Machine-learning estimates, not calculations

* I4/mmm ZrH2(101) on P-6m2 GaSe(0001): ML-estimated r2SCAN+rVV10 (remark: this method failed a lab check: work of separation) work of separation 0.38 J/m²
* Fm-3m Au(100) on P6222 CrSi2(10-10): ML-estimated r2SCAN+rVV10 (remark: this method failed a lab check: work of separation) work of separation 2.75 J/m²
* Cmcm NbB(111) on Pnma Co2Si(101): ML-estimated r2SCAN+rVV10 work of separation 5.38 J/m²
* Cr(110) in contact with Bi2O3(010) (bismite structure): ML-estimated r2SCAN+rVV10 (remark: this method failed a lab check: a work of adhesion's change between two substrates) work of separation 1.65 J/m²